Estimated by a model fitted to DFT

With surrogate r2SCAN+rVV10, we obtain for a film of TaTe₄(110) (P4/mcc) on CdF₂(111) (Fm3̄m) (remark: this method failed a lab check: work of separation) a work of separation of 0.31 J/m². Calculations on Si-terminated Mo₃Si(110) covered by Nb(110) with surrogate r2SCAN+rVV10 (remark: this method has passed no lab check, and failed one on pairs that react) yield a work of separation of 4.11 J/m². Calculations on Fm-3m Ag(110) on Pm-3m Ti3AlC(111) with surrogate r2SCAN+rVV10 yield a work of separation of 2.67 J/m². Calculations on a film of Ti₅Si₃(101̄0) (P6₃/mcm) on Cu₂SnTe₃(010) (Imm2) with surrogate r2SCAN+rVV10 yield a work of separation of 2.12 J/m². With surrogate r2SCAN+rVV10, we obtain for Zr(0001) on Ti-ended Ti5Si3(0001) (Mn5Si3 structure) (remark: this method has passed no lab check, and failed one on pairs that react) a work of separation of 3.3 J/m². Calculations on Al-terminated Ta₂AlC(0001) covered by Ti(0001) with surrogate r2SCAN+rVV10 (remark: this method has passed no lab check, and failed one on pairs that react) yield a work of separation of 3.91 J/m². With surrogate r2SCAN+rVV10, we obtain for MgAl₂O₄(001) covered by Au(001) (remark: this method failed a lab check: a work of adhesion's change between two substrates) a work of separation of 0.73 J/m². Calculations on I4/m Ti5Te4(110) on P21/m HfSe3(001) with surrogate r2SCAN+rVV10 (remark: this method failed a lab check: work of separation) yield a work of separation of 0.7 J/m². Calculations on a film of Ti₂GaC(0001) (P6₃/mmc) on CaTiO₃(100) (Pnma) with surrogate r2SCAN+rVV10 (remark: this method failed a lab check: work of separation) yield a work of separation of 3.18 J/m². Calculations on a film of ZrRu(111) (Pm3̄m) on ZnSe(110) (F4̄3m) with surrogate r2SCAN+rVV10 (remark: this method failed a lab check: work of separation) yield a work of separation of 2.13 J/m². With surrogate r2SCAN+rVV10, we obtain for a film of Y₂C₃(110) (I4̄3d) on CdAs₂O₆(101̄1) (P3̄1m) (remark: this method failed a lab check: work of separation) a work of separation of 3.82 J/m². With surrogate r2SCAN+rVV10, we obtain for corundum-type Al₂O₃(112̄0) covered by Ce(001) (remark: this method failed a lab check: a work of adhesion's change between two substrates) a work of separation of 1.84 J/m².